Surrogate-model predictions

* baddeleyite-type HfO2, complex of Be substituting for Hf and Cu at an interstitial site at nearest-neighbour separation: ML-estimated HSE06 (remark: shallow levels aren't counted) -1/-3 charge-state transition energy above the VBM 5.4 eV
* α-Al2O3, La_Al-Li_Al pair: surrogate HSE06 (remark: shallow levels aren't counted) position of the +2/+1 level above the VBM 0.29 eV
* 4H-SiC (space group P63mc), magnesium atom occupying a carbon site next to a nitrogen atom at an interstitial site: ML-estimated HSE06 (remark: shallow levels aren't counted) ε(-1/-2) referenced to the valence band edge 2.97 eV
* β-Si3N4 (space group P63/m), P on Si's site next to Te on N's site: ML-predicted HSE06 (remark: shallow levels aren't counted) 0/-1 level relative to the VBM 4.3 eV